Surrogate-model predictions

[ML-predicted DFT-HSE06] HfO2 in Pca21, Re on Hf's site next to Sc on Hf's site: binding energy of the complex (> 0 is attractive) for (Re_Hf-Sc_Hf)′′′′′ formed from Re_Hf′′′′ + Sc_Hf′ = -0.45 eV
[ML-DFT-HSE06] monoclinic ZrO2, pair made of a Cd substitutional on Zr and a Mg substitutional on Zr: binding energy of the complex (> 0 is attractive) for (Cd_Zr-Mg_Zr)′′′′ formed from Cd_Zr′′ + Mg_Zr′′ = -0.57 eV
[estimated DFT-HSE06] theta-Al2O3 in C2/m, Nb on Al's site next to interstitial H: binding energy of the complex (> 0 is attractive) for neutral pair from neutral constituents = 2.83 eV
[estimated DFT-HSE06] 4H-SiC in #186, pair made of a B substitutional on C and a Li interstitial defect: binding energy of the complex (> 0 is attractive) for Fermi energy at the conduction band edge = 0.95 eV
[surrogate DFT-HSE06] cubic In2O3, pair made of a S substitutional on O and a Sr substitutional on In: binding energy of the complex (> 0 is attractive) for (S_O-Sr_In)• formed from S_O•• + Sr_In′ = 1.1 eV
[ML-predicted DFT-HSE06] alpha-quartz SiO2, pair made of a Fe substitutional on Si and a Si self-interstitial: binding energy of the complex (> 0 is attractive) for (Fe_Si-Si_i)′ formed from Fe_Si′ + Si_i× = 1.39 eV
[ML-DFT-HSE06] wurtzite AlN in #186, pair made of a C substitutional on Al and a Mg substitutional on Al: binding energy of the complex (> 0 is attractive) for Fermi energy at the valence band edge = 0.79 eV
[surrogate DFT-HSE06] ordered Hf0.5Zr0.5O2 in #7, pair made of a Sc substitutional on Hf and a Hf vacancy, chemically ordered alloy: binding energy of the complex (> 0 is attractive) for (Sc_Hf-V_Hf)′′ formed from Sc_Hf′ + V_Hf′ = 0.04 eV
[ML-DFT-HSE06] hexagonal La2O3 in P-3m1, Ga on La's site next to interstitial Be: binding energy of the complex (> 0 is attractive) for Fermi energy at the conduction band edge = 0.69 eV
[ML-DFT-HSE06] cassiterite (SnO2), pair made of a Zr substitutional on Sn and a H interstitial defect: binding energy of the complex (> 0 is attractive) for Fermi energy at the valence band edge = 0.01 eV
[ML-estimated DFT-HSE06] h-BN in P63/mmc, Ge on B's site next to Y on B's site: binding energy of the complex (> 0 is attractive) for (Ge_B-Y_B)•• formed from Ge_B• + Y_B• = -0.25 eV
[ML-DFT-HSE06] wurtzite ZnO in #186, pair made of a Te substitutional on O and a H interstitial defect: binding energy of the complex (> 0 is attractive) for (Te_O-H_i)•• formed from Te_O• + H_i• = -0.23 eV